A fitted model's guesses for real and hypothetical materials

Crystal	Theory	Remark	Work of separation (WoS) [J m⁻²]
cubic CuBr(110) on top of cubic AlP(110)	ML-r2SCAN+rVV10	this method failed a lab check	1.22
C15 YRh2(111) on top of tetragonal SnO2(100), lattice match 2	ML-r2SCAN+rVV10	this method failed a lab check	3.67
grossite CaAl4O7(11-1) on top of cubic GaN(110)	ML-r2SCAN+rVV10	this method failed a lab check	1.86
monoclinic TiS3(001) on top of tetragonal Ga2AsP(100) [zincblende (110)]	ML-r2SCAN+rVV10	this method failed a lab check	0.30
cubic LaPt2(111) on top of c-BN(110)	ML-r2SCAN+rVV10	this method failed a lab check	1.65
tetragonal SnO2(100) on top of perovskite GdGaO3(100)	ML-r2SCAN+rVV10	this method failed a lab check	2.33
Fm-3m Pd(100) on F-43m GaAs(111)B, fit 2	ML-r2SCAN+rVV10	this method failed a lab check	3.18
monoclinic Pd5B2(100) on top of cubic Si(100)	ML-r2SCAN+rVV10	this method failed a lab check	3.17
cubic HfC(100) on top of orthorhombic PtGe(001)	ML-r2SCAN+rVV10	this method failed a lab check	1.90
P-3m1 CaO2H2(0001) on I4/mmm Sr2ZnN2(110)	ML-r2SCAN+rVV10	this method failed a lab check	0.77
body-centered tetragonal In(101) on top of cubic Xe(100), lattice match 3	ML-r2SCAN+rVV10	this method failed a lab check	0.16
Fm-3m BaS(100) on P-3m1 CaMg2Bi2(0001)	ML-r2SCAN+rVV10	this method failed a lab check	0.72
rhombohedral BiFeO3(11-20) on top of tetragonal Hf5Te4(110)	ML-r2SCAN+rVV10	this method failed a lab check	1.80
hexagonal Ti(10-10) on top of hexagonal Ru(0001)	ML-r2SCAN+rVV10	this method failed a lab check	5.46
cubic CuI(110) on top of tetragonal AgYTe2(101)	ML-r2SCAN+rVV10	this method failed a lab check	0.43
hexagonal Hf(0001) on top of rock-salt PbPo(100)	ML-r2SCAN+rVV10	this method failed a lab check	2.19
cubic SrTiO3(110) on top of zircon-type ZrSiO4(100)	ML-r2SCAN+rVV10	this method failed a lab check	2.01
cubic C(111) on top of rhombohedral MgPSe3(0001)	ML-r2SCAN+rVV10	this method failed a lab check	0.86
Pnma Pt2Ge3(100) on P3221 SiO2(10-11), fit 2	ML-r2SCAN+rVV10	this method failed a lab check	1.82
I41/amd ZrSiO4(110) on I-4 ZnGa2Te4(100)	ML-r2SCAN+rVV10	this method failed a lab check	0.20
Fm-3m CaS(100) on Pm-3m VIr3(100)	ML-r2SCAN+rVV10	this method failed a lab check	2.03
P4/mmm MnIr(110) on Cmc21 ZrGeTe4(010)	ML-r2SCAN+rVV10	this method failed a lab check	1.74
hexagonal Li3P(10-10) on top of tetragonal Ba2HfS4(001)	ML-r2SCAN+rVV10	this method failed a lab check	0.66
cubic NiAl(111) on top of cubic Ge(111)	ML-r2SCAN+rVV10	this method failed a lab check	2.79